Properties predicted by machine learning for known or invented materials (not calculations)

crystal, symmetry, functional, remark, result
Al6Ge4O15, "R3, #146", ML-r2SCAN and HSE06, -, electronic part of the relative permittivity (εel) 3.19
PdS, P42/mmc, ML-r²SCAN, without LO-TO splitting, maximum zone-center phonon frequency (no LO-TO splitting) 410 cm-1
β-Al1.25In0.25Ga0.5O3/β-Al1.5Ga0.5O3 on β-Ga2O3(001), -, an ML model of a dielectric-dependent hybrid+SOC, this method failed a lab check, conduction band offset Ec(second layer) − Ec(first layer) 0.60 eV
AlGaAsP, "P-4m2, #115", ML-r²SCAN, -, "κL (avg., isotopically pure, 300 K, r2SCAN-BTE) 44 W/mK"
NiGe contact on AlN(000-1), -, ML-r2SCAN with HSE06 band edges, this method failed a lab check, Schottky barrier height for electrons 2.68 eV
film of BaTe2(101) [I4/mcm] on Ba4As2O(001) [I4/mmm], -, ML-r2SCAN+rVV10, this method failed a lab check, interface separation energy 0.77 J m-2
Zn0.625Cd0.375S0.375Te0.625/InP on AlAs0.6875Sb0.3125(110), -, ML-HSE06+SOC, this method failed a lab check, valence band offset Ev(first layer) − Ev(second layer) 0.21 eV
La3Pt3Zn intermetallic, "Cmcm, #63", ML-r²SCAN, -, incompressibility 88 GPa